ML-r2SCAN+rVV10 gives monolayer ZrNCl on Ni(111) a work per unit area to rigidly separate the interface of 0.39 J/m^2.
ML-r2SCAN+rVV10 gives monolayer MoSSe (S side down) on a HfSiS electrode a work per unit area to rigidly separate the interface of 0.30 J/m^2.
ML-r2SCAN+rVV10 predicts that monolayer MoSe2 on a Hf(0001) electrode has a work per unit area to rigidly separate the interface of 2.11 J/m^2.
ML-r2SCAN+rVV10 gives monolayer SnSe on a TiN(110) electrode a work per unit area to rigidly separate the interface of 3.06 J/m^2.
ML-r2SCAN+rVV10 gives monolayer phosphorene on a CoSi2(110) electrode a work per unit area to rigidly separate the interface of 1.93 J/m^2.
ML-r2SCAN+rVV10 gives monolayer BiOCl on a NiAl(110) electrode a work per unit area to rigidly separate the interface of 0.25 J/m^2.
ML-r2SCAN+rVV10 predicts that monolayer GeSe on a CoSi2(111) electrode has a work per unit area to rigidly separate the interface of 1.22 J/m^2.
ML-r2SCAN+rVV10 gives monolayer MoS2 on a ZrTe2 electrode a work per unit area to rigidly separate the interface of 0.26 J/m^2.